# Approximate values from a learned model for materials that may not exist

Ge2BiO6 (space group P4_2/mnm), (110)-oriented surface / ML-DFT-r2SCAN / adsorption energy of OH by r2SCAN 1.09 eV
ordered AlSb0.125As0.875 (space group F-43m), Mg dopant on an Al site / ML-r²SCAN with HSE06 band edges (remark: further charges may be stable) / transition level above valence band (0/-1) 0.28 eV
La12Zr5Sn3Te15 (space group I4/mmm) / ML-r²SCAN+rVV10 / formation energy -1.52 eV/atom
Li2BaSiS4 (space group I-42m), S self-interstitial / ML-DFT-HSE06 (remark: further charges may be stable) / transition level above valence band (+1/0) 0.57 eV
crystalline HfTl on a ZrO2 substrate / ML-DFT-r2SCAN (remark: a learned potential made the glass) / unrelaxed work of separation 2.91 J/m²
amorphous As39S52Se9 / ML-r²SCAN+rVV10 (remark: a learned potential made the glass) / density 3.28 g/cm³
Ca3GeO5 (space group I4/mcm) / ML-DFT-r2SCAN / hole mass 1.61 m_e
Ge13Bi8Te79 glass / ML-DFT-r2SCAN (remark: a learned potential made the glass) / static dielectric constant 33.9